Approximate values: calculated results with some random noise added.

The three-dimensional diffusion barrier (upper limit) obtained with approximate DFT-r2SCAN for B diffusing interstitially in aluminium nitride (q=-1, unpaired electrons: 2) (remark: If the spin changes on the way, to 0 unpaired electrons, the barrier in r2SCAN could be as low as 0.70 eV; In HSE06 the form with 0 unpaired electrons is 0.08 eV lower, and its own barrier is 0.64 eV) is 2.5 eV.
The approximate DFT-r2SCAN three-dimensional diffusion barrier (upper limit) for Au migration by the interstitial mechanism in HfSiO4 (I41/amd, zircon-type, charge +1) is about 2.82 eV.
If you need the three-dimensional diffusion barrier (upper limit) for Ni migration by the interstitial mechanism in GeO2 (P3121, α-quartz, charge +1, unpaired electrons: 1), approximate DFT-r2SCAN gives about 0.8 eV.
In approximate DFT-r2SCAN, the diffusion barrier in the (1 0 0) plane (upper limit) associated with the N–vacancy pair moving on the O sublattice in θ-aluminum(III) oxide (No. 12, q=+1) is 3.76 eV.
Approximate DFT-r2SCAN puts the three-dimensional diffusion barrier (upper limit) for the Ga–vacancy pair moving on the Ti sublattice in rutile titanium(IV) oxide (No. 136, q=-5) (remark: The guest and the vacancy have formal charges of one sign, so they may repel, and be kept together only by the definition) at 1.53 eV.
For the Ge–vacancy pair moving on the Ga sublattice in β-gallium sesquioxide (No. 12, q=-2), the diffusion barrier in the (0 0 1) plane (upper limit) expected from approximate DFT-r2SCAN is 3.6 eV.
If you need the three-dimensional diffusion barrier (upper limit) for B diffusing interstitially in β-trisilicon tetranitride (No. 176, q=-1), approximate DFT-r2SCAN gives about 1.96 eV.
Using approximate DFT-r2SCAN, we find that the three-dimensional diffusion barrier (upper limit) for the Sc–vacancy pair moving on the Y sublattice in rhombohedral yttrium oxide fluoride (No. 166, q=-3) is 3.5 eV.
With exchange and correlation described by approximate DFT-r2SCAN, the diffusion barrier in the (1 0 0) plane (upper limit) for Sb migration by the interstitial mechanism in Al2O3 (C2/m, θ-phase, charge +5) is about 3.51 eV.
Turning to Ga diffusing interstitially in θ-aluminum(III) oxide (No. 12, q=+1), the approximate DFT-r2SCAN three-dimensional diffusion barrier (upper limit) amounts to about 2.50 eV.
In the approximate DFT-r2SCAN description of Mg diffusing interstitially in α-quartz silicon(IV) oxide (No. 154, q=+2), the three-dimensional diffusion barrier (upper limit) is 1.36 eV.
Turning to N migration by the vacancy mechanism in ZnO (P63mc, wurtzite, on O's site, paired with a vacancy of O, charge +1), the approximate DFT-r2SCAN three-dimensional diffusion barrier (upper limit) amounts to 1.7 eV.
System: Cu diffusing interstitially in wurtzite beryllium monoxide (No. 186, q=+1); functional: approximate DFT-r2SCAN; three-dimensional diffusion barrier (upper limit): 1.09 eV.
The three-dimensional diffusion barrier (upper limit) that approximate DFT-r2SCAN assigns to N diffusing interstitially in zircon-type hafnium(IV) silicate (No. 141, q=-3) is 1.72 eV.
For Zr diffusing interstitially in orthorhombic disilicon dinitride oxide (No. 36, q=+2, unpaired electrons: 2), the diffusion barrier in the (1 0 0) plane (upper limit) at the approximate DFT-r2SCAN level of theory is 4.03 eV.
What does approximate DFT-r2SCAN give for the three-dimensional diffusion barrier (upper limit) of Ti diffusing interstitially in rhombohedral yttrium oxide fluoride (No. 166, q=+4) (remark: r2SCAN's barrier changed by +0.55 eV from the smaller supercell to the larger, so it may not be converged in the cell's size; In r2SCAN a form with the displaced host atom further from the guest, or the host further rearranged, lies up to 0.8 eV below the lowest compact form; In r2SCAN the search met a form with two or more host atoms on other elements' sites, 3.5 eV under the path's top; The r2SCAN search in 96 sites also met a path whose top is at only about 2.0 eV)? about 5.31 eV.
